Rough figures, taken from calculations and perturbed at random.

The approximate DFT-HSE06 functional places the binding energy for neutral defects (> 0 is attractive) for a pair made of an Y atom occupying a Hf lattice site and an Al atom occupying a Hf lattice site in monoclinic HfO2 (#14) (remark: the host may rearrange around Al_Hf–Y_Hf(0)) at about 1.56 eV.
For a pair made of a Nb atom occupying a Zr lattice site and a F atom occupying an O lattice site in m-ZrO2, the approximate DFT-HSE06 binding energy for neutral defects (> 0 is attractive) is 1.1 eV.
The approximate DFT-HSE06 result for the binding energy for neutral defects (> 0 is attractive) of a pair made of a Ti atom occupying a Zr lattice site and a C atom occupying an O lattice site in monoclinic ZrO2 (#14) is about 1.1 eV.
The approximate DFT-HSE06 value of the binding energy for neutral defects (> 0 is attractive) for an oxygen–indium divacancy in bixbyite In2O3 (#206) is about 3.84 eV.
Approximate DFT-HSE06 | Zn on Al's site next to interstitial H in alpha-Al2O3 (R-3c) | binding energy for neutral defects (> 0 is attractive) | about 6.0 eV
